* Rb2AgCrF6 (space group R-3m): ML-r2SCAN+U vibrational Helmholtz energy A_vib at 200 K 14.2 meV/atom